Estimated by a model fitted to DFT

Calculations on a complex of Ti on the Zr site and W on the Zr site (Ti_Zr–W_Zr) in ZrSiO₄ (zirconium silicate) [I4₁/amd, tetragonal] with ML-HSE06 (remark: shallow levels aren't counted) yield an E(2−/3−) - E_VBM of 6.31 eV.
With surrogate HSE06, we obtain for Be on C's site next to interstitial H in 3C-SiC [F-43m] (remark: shallow levels aren't counted) an E(0/−) - E_VBM of 0.89 eV.
Calculations on a complex of F on the O site and Ta on the Al site (F_O–Ta_Al) in rhombohedral perovskite lanthanum aluminate with ML-estimated HSE06 (remark: shallow levels aren't counted) yield an E(3+/2+) - E_VBM of 4.22 eV.
With ML-predicted HSE06, we obtain for N on O's site next to Re on Si's site in Si2N2O [Cmc21] (remark: shallow levels aren't counted) an E(2+/+) - E_VBM of 1.25 eV.
Calculations on Na on Zr's site next to Ti on Hf's site in HfZrO4 [Pc] (an ordered alloy) with estimated HSE06 (remark: shallow levels aren't counted) yield an E(+/0) - E_VBM of 0.69 eV.
Calculations on a complex of As on the O site and Hf on the Si site (As_O–Hf_Si) in alpha-quartz silica with surrogate HSE06 (remark: shallow levels aren't counted) yield an E(2+/+) - E_VBM of 1.59 eV.
Calculations on a complex of Ag on the Hf site and an interstitial Li atom (Ag_Hf–Liᵢ) in baddeleyite-type hafnium oxide with estimated HSE06 (remark: shallow levels aren't counted) yield an E(+/0) - E_VBM of 0.54 eV.
Calculations on In on Zn's site next to W on Zn's site in zinc-blende ZnSe [F-43m] with ML-estimated HSE06 (remark: shallow levels aren't counted) yield an E(3+/2+) - E_VBM of 0.78 eV.
Calculations on a complex of Cd on the In site and Si on the In site (Cd_In–Si_In) in InGaZnO₄ (IGZO) [P2/m, monoclinic] (ordered mixed crystal) with estimated HSE06 (remark: shallow levels aren't counted) yield an E(+/0) - E_VBM of 0.44 eV.
Calculations on a complex of Te on the S site and an interstitial Cu atom (Te_S–Cuᵢ) in molybdenite (molybdenum disulfide) [P6₃/mmc, hexagonal] with ML-HSE06 (remark: shallow levels aren't counted) yield an E(0/−) - E_VBM of 1.35 eV.
Calculations on a complex of Li on the Ge site and Mo on the Ge site (Li_Ge–Mo_Ge) in rutile germanium dioxide with ML-HSE06 (remark: shallow levels aren't counted) yield an E(0/−) - E_VBM of 1.08 eV.
Calculations on a complex of Si on the N site and Zr on the Ga site (Si_N–Zr_Ga) in GaN (gallium nitride) with ML-predicted HSE06 (remark: shallow levels aren't counted) yield an E(+/0) - E_VBM of 1.05 eV.
Calculations on a complex of an interstitial Ni atom and a Zr self-interstitial (Niᵢ–Zrᵢ) in baddeleyite (zirconia) with ML-HSE06 (remark: shallow levels aren't counted) yield an E(5+/4+) - E_VBM of 2.36 eV.
Calculations on interstitial Cu next to interstitial Mn in zinc-blende InP [F-43m] with surrogate HSE06 (remark: shallow levels aren't counted) yield an E(3+/2+) - E_VBM of 0.14 eV.
Calculations on a complex of In on the Ga site and P on the Ga site (In_Ga–P_Ga) in monoclinic gallium oxide with estimated HSE06 (remark: shallow levels aren't counted) yield an E(2+/0) - E_VBM of 3.67 eV.
With ML-HSE06, we obtain for a complex of C on the Mg site and Sc on the Mg site (C_Mg–Sc_Mg) in MgO (magnesium oxide) (remark: shallow levels aren't counted) an E(3+/+) - E_VBM of 3.79 eV.
Calculations on Cu on Ga's site next to Li on Ga's site in zinc-blende GaP [F-43m] with surrogate HSE06 (remark: shallow levels aren't counted) yield an E(0/−) - E_VBM of 0.29 eV.
With ML-predicted HSE06, we obtain for Ge on Zn's site next to In on Zn's site in wurtzite ZnO [P63mc] (remark: shallow levels aren't counted) an E(3+/2+) - E_VBM of 1.89 eV.
With ML-HSE06, we obtain for a complex of Mn on the In site and Se on the O site (Mn_In–Se_O) in bixbyite indium oxide [Ia3̄, cubic] (remark: shallow levels aren't counted) an E(6+/4+) - E_VBM of 0.36 eV.
With ML-predicted HSE06, we obtain for a complex of Lu on the Al site and S on the O site (Lu_Al–S_O) in corundum (alumina) (remark: shallow levels aren't counted) an E(4+/2+) - E_VBM of 0.72 eV.
Calculations on B on Ge's site next to interstitial F in diamond-cubic Ge [Fd-3m] with estimated HSE06 (remark: shallow levels aren't counted) yield an E(0/2−) - E_VBM of 0.58 eV.
With estimated HSE06, we obtain for As on B's site next to Cl on As's site in cubic BAs [F-43m] (remark: shallow levels aren't counted) an E(2+/+) - E_VBM of 0.75 eV.
Calculations on F on O's site next to Te on O's site in wurtzite BeO [P63mc] with surrogate HSE06 (remark: shallow levels aren't counted) yield an E(3+/2+) - E_VBM of 1 eV.
Calculations on a complex of N on the O site and an interstitial F atom (N_O–Fᵢ) in HfSiO₄ (hafnium silicate) [I4₁/amd, tetragonal] with estimated HSE06 (remark: shallow levels aren't counted) yield an E(2+/+) - E_VBM of 1.48 eV.